{"formula": "AuS4", "sg": "Ccce", "xc": "ML-DFT-r2SCAN", "imaginary part of the dielectric function at 633 nm": 4.6}
{"formula": "InSe3", "sg": "Cmcm", "xc": "ML-r2SCAN+rVV10", "imaginary part of the dielectric function at 633 nm": 7.9}
{"formula": "In2HgNa3", "sg": "Fd-3m", "xc": "ML-DFT-r2SCAN", "imaginary part of the dielectric function at 633 nm": 18.2}
{"formula": "Fe21La4C6N9", "sg": "Pnma", "xc": "ML-DFT-r2SCAN", "imaginary part of the dielectric function at 633 nm": 18.1}